Approximate values: calculated results with some random noise added.

Density functional theory with approximate r²SCAN+rVV10 with HSE06 band edges puts the barrier height for electrons going from CuBr to SiC2N4 for cubic CuBr(110) with a cubic SiC2N4(110) overlayer at about 0.90 eV.
Using approximate r²SCAN+rVV10 with HSE06 band edges, we find that the barrier height for electrons going from SrBr2 to ZnP2 for α-SrBr2(001) with a tetragonal ZnP2(001) overlayer is about -0.82 eV.
We report the approximate r²SCAN+rVV10 with HSE06 band edges barrier height for electrons going from RbAu to Ga2O3 for cubic RbAu(110) with a monoclinic Ga2O3(100) overlayer as 0.62 eV.
The approximate r²SCAN+rVV10 with HSE06 band edges data give the barrier height for electrons going from Lu2O3 to Ca4Sb2O for I4/mmm Ca4Sb2O(001) on Ia-3 Lu2O3(100) as -0.95 eV.
For reference, the approximate r²SCAN+rVV10 with HSE06 band edges barrier height for electrons going from NbBO4 to GdGaO3 for Pnma GdGaO3(110) on I41/amd NbBO4(110) (remark: 4f levels left out) is 1.86 eV.
Approximate r²SCAN+rVV10 with HSE06 band edges puts the barrier height for electrons going from Bi12GeO20 to MgTi2O5 for sillenite-type Bi12GeO20(100) with an orthorhombic MgTi2O5(110) overlayer at 0.57 eV.
According to approximate r²SCAN+rVV10 with HSE06 band edges, the barrier height for electrons going from CuCrO2 to NiF2 for 3R-CuCrO2(1-102) with a tetragonal NiF2(100) overlayer equals about 0.0 eV.
The value we adopt for the approximate r²SCAN+rVV10 with HSE06 band edges barrier height for electrons going from ZnSnF6 to ZnAs of rhombohedral ZnSnF6(01-12) with an orthorhombic ZnAs(010) overlayer is about 0.64 eV.
